interface between magnesium(0001) and Mg-terminated cubic perovskite-type potassium magnesium fluoride (001) by ML-r2SCAN+rVV10 with HSE06 band edges => electron barrier height 3.3 eV